# Surrogate-model predictions (not calculations)

BiNaGeO₄ (Cm, No. 8); ML-DFT-HSE06; estimated electronic band gap: 4.25 eV
Ta₃Li₅O₁₀ (P1̄, No. 2); ML-DFT-HSE06; estimated electronic band gap: 5.39 eV
MnPt2IrO8 (Cmmm); ML-DFT-HSE06; estimated electronic band gap: 0.05 eV
Sc₃Zn₂Ag₃Te₈ (P4̄, No. 81); ML-DFT-HSE06; estimated electronic band gap: 1.97 eV
LaF₃ (P4/nmm, No. 129); ML-DFT-HSE06; estimated electronic band gap: 9.31 eV
Cr2NiAu4F22 (P21); ML-DFT-HSE06; estimated electronic band gap: 2.57 eV
NpS₂I₂ (C2/m, No. 12); ML-DFT-HSE06; estimated electronic band gap: 1.86 eV
PdPbNa₄O₆ (C2, No. 5); ML-DFT-HSE06; estimated electronic band gap: 2.96 eV